Machine-learning estimates, not calculations

The Be interstitial in the first coordination shell of Br occupying one O site in polar orthorhombic HfO2 was studied in ML-estimated HSE06, where its binding energy (attraction positive) for Br_O(+1) + Be_i(0) → Br_O–Be_i(+1) equals 0.32 eV.
Within ML-predicted HSE06, the Cr_Si-Si_i pair in β-SiC is found to have a complex binding energy for total charge 0 of 1.69 eV.